Machine-learning estimates, not calculations

- P63/mmc Ru(10-11) on Pm-3m ThTe(111): ML-estimated r2SCAN+rVV10 work of separation 3.8 J/m²